| Formula | Symmetry | Case | Functional | Remark | Result |
|---|---|---|---|---|---|
| film of Te3SeO8 (001) on LiNbO2 (0001) | - | - | ML-r2SCAN+rVV10 | this method failed a lab check | work of separation W_sep 0.86 J/m2 |
| orthorhombic Cu8 Th1 Y3 | No. 25 | - | ML-revTPSS | - | estimated Eg 0.00 eV |
| monoclinic Cu3 O1 P1 Se3 | No. 8 | fluorine atom occupying an oxygen lattice site, at the chemical potential limit most favorable to the defect | ML-r2SCAN with HSE06 band edges | further charges may be stable | formation energy with the Fermi level at midgap 0.79 eV |
| triclinic H15 Li1 Mg4 Sr3 | No. 1 | (1 0 0)-oriented surface | ML-r2SCAN | - | VBM depth below vacuum 5.36 eV |